Machine-learning estimates for known or invented materials.

crystal	space group	system	functional	remark	result
Zr8Hg	P-3m1	-	ML-r²SCAN	-	E_f -0.03 eV/atom
Al3ReO6	R-3	-	ML-r²SCAN+U	-	modulus of rigidity 138 GPa
Rb3La(BO3)2	P-3m1	-	ML-r²SCAN0	-	static dielectric constant κ 8.2
BiCuAs2Se6	R-3	-	ML-HSE06	-	ion-clamped dielectric constant 10.1
GdZr7AuO15F5	Cm	-	ML-r²SCAN	without LO-TO splitting	top zone-centre optical mode 765 cm-1
MnFe8	I4/mmm	(631)-oriented surface	ML-r²SCAN	-	surface formation energy 2.43 J m-2
LaIr2/AlGaN2(000-1) metal-semiconductor junction	-	-	ML-r²SCAN	-	γ_int 1.46 J m-2
amorphous As45Si9Se46	-	-	ML-r²SCAN+rVV10	a learned potential made the glass	formation energy relative to the pure elements -0.09 eV/atom
YAuO3	Pbcm	Y vacancy hopping, ion charge: 3, path: the easiest	ML-HSE06 on a learned potential's paths	-	migration barrier 2.55 eV
Tl2FeCl3F	Immm	-	ML-r²SCAN+U+rVV10	-	CBM effective mass 0.57 m_0
Ag3InS3	C2/c	(11-1)-oriented surface	ML-r²SCAN+rVV10	-	ionization potential 5.62 eV
GaP(110) grown on MnAs(10-10)	-	-	ML-r²SCAN+rVV10	this method failed a lab check	interfacial work of separation 1.25 J m-2
HfGeO4	P2/c	-	ML-r²SCAN	-	modulus of rigidity 104 GPa
a-Al0.66Ge0.12Ca0.12Si0.1O1.55	-	-	ML-r²SCAN with HSE06's shift	a learned potential made the glass; this method failed a lab check	predicted Tauc bandgap Eg 5.19 eV
Sb16Se21Te3	P-1	neutral missing Sb atom, Sb-rich	ML-r²SCAN+rVV10	-	formation energy 1.63 eV
Ba3Zr2O7	I4/mmm	Nb on Zr's site	ML-DD-RSH-CAM	further charges may be stable	(1+/0) charge transition level above the VBM 4.54 eV